ML estimates for known or invented materials (not first-principles results)

When ZrNi4In6 [#164] is calculated with ML-r²SCAN, the density is 8.5 g/cm³.

When CaTiNbRh2 [#119] is calculated with ML-r²SCAN, the density is 6.6 g/cm³.

When CaYAs4 [#119] is calculated with ML-r²SCAN, the density is 5.2 g/cm³.

When CuS2O7 [#63] is calculated with ML-r2SCAN+rVV10, the density is 3.1 g/cm³.

We ran ML-r²SCAN on OsCe2Al5 [I4/mmm] and found that its density is 6.4 g/cm³.

We ran ML-r2SCAN+rVV10 on YN2 [#15] and found that its density is 5.2 g/cm³.

We ran ML-r2SCAN+U+rVV10 on MnScBr6 [#12] and found that its density is 4.1 g/cm³.

When Tl2SrMgI6 [I4/m] is calculated with ML-r2SCAN+rVV10, the density is 5.3 g/cm³.